{"formula": "amorphous Ga29Ge12S47Se12", "xc": "ML-r²SCAN+D3", "remark": "a learned potential made the glass", "estimated electronic gap not counting tail states [eV]": 2.3}
{"formula": "a-Se₇₂S₂₈ (at.%)", "xc": "ML-r²SCAN+D3", "remark": "a learned potential made the glass", "estimated electronic gap not counting tail states [eV]": 1.8}
{"formula": "amorphous Ti57Se33Mg10 oxynitride with 33% N", "xc": "ML-r2SCAN", "remark": "a learned potential made the glass", "estimated gap with tail states [eV]": 1.9}
{"formula": "amorphous As20Te26Sb54", "xc": "ML-r²SCAN+D3", "remark": "a learned potential made the glass", "estimated electronic gap not counting tail states [eV]": 1.0}